Values estimated by a neural network for materials that may not exist (not simulated directly).

Task: estimate the ML-r²SCAN result for orthorhombic La2Ga2V (Cmmm, orthorhombic).
Answer: cohesive energy 4.08 eV/atom

Task: estimate the ML-r²SCAN result for ZnRh5 (Cm).
Answer: cohesive energy 4.87 eV/atom

Q: What does ML-r²SCAN give for Na21Ba14CaC6 (C2/m)?
A: The cohesive energy is 2.33 eV/atom.

Task: estimate the ML-r²SCAN result for monoclinic Ta3As5O20 (Cc, monoclinic).
Answer: cohesive energy 5.35 eV/atom

Q: What does ML-r²SCAN give for TlY2BiO7 (C2221)?
A: The cohesive energy is 5.21 eV/atom.

Q: What does ML-r²SCAN give for hexagonal TaPdGa (P-6m2, hexagonal)?
A: The cohesive energy is 5.32 eV/atom.

Task: estimate the ML-r²SCAN result for cubic Cd2Sn3O8 (P4_332, cubic).
Answer: cohesive energy 4.31 eV/atom

Task: estimate the ML-r²SCAN result for Co5Ga4Al (P4/mmm).
Answer: cohesive energy 4.13 eV/atom

Task: estimate the ML-r²SCAN result for Ti7Mo2N9 (P1).
Answer: cohesive energy 6.44 eV/atom

Task: estimate the ML-r2SCAN+rVV10 result for Pb3MgS4 (P42/m).
Answer: cohesive energy 3.73 eV/atom

Task: estimate the ML-r²SCAN result for hexagonal KTaS2 (P6_3/mmc, hexagonal).
Answer: cohesive energy 5.00 eV/atom

Q: What does ML-r²SCAN give for monoclinic Ca2NiGa3 (Cm, monoclinic)?
A: The cohesive energy is 3.40 eV/atom.

Task: estimate the ML-r²SCAN result for MoGa (Cmcm).
Answer: cohesive energy 4.29 eV/atom

Q: What does ML-r²SCAN give for triclinic Zr2FeCo2Sn2Rh (P1, triclinic)?
A: The cohesive energy is 5.10 eV/atom.

Q: What does ML-r²SCAN give for monoclinic CsMgAlF6 (Cc, monoclinic)?
A: The cohesive energy is 4.99 eV/atom.

Q: What does ML-r²SCAN give for hexagonal HfZrSnN (P-6m2, hexagonal)?
A: The cohesive energy is 6.21 eV/atom.

Q: What does ML-r²SCAN give for Sb5Pt (Cmmm)?
A: The cohesive energy is 3.19 eV/atom.

Q: What does ML-r²SCAN give for LaMgRhGe2 (I-4m2)?
A: The cohesive energy is 4.53 eV/atom.

Q: What does ML-r²SCAN give for NaSH·H2O (C2/m)?
A: The cohesive energy is 3.27 eV/atom.

Task: estimate the ML-r²SCAN result for monoclinic zinc orthotitanate (C2/m, monoclinic).
Answer: cohesive energy 5.00 eV/atom

Q: What does ML-r2SCAN+rVV10 give for Cu3Ir3Bi2 (Cm)?
A: The cohesive energy is 4.86 eV/atom.

Task: estimate the ML-r2SCAN+rVV10 result for triclinic C26H20YBr10O4S2 (P-1, triclinic).
Answer: cohesive energy 4.76 eV/atom

Task: estimate the ML-r²SCAN result for trigonal Ba4FeO4Se (P3m1, trigonal).
Answer: cohesive energy 5.08 eV/atom

Q: What does ML-r²SCAN give for hexagonal ZrAuIn (P6_3mc, hexagonal)?
A: The cohesive energy is 4.40 eV/atom.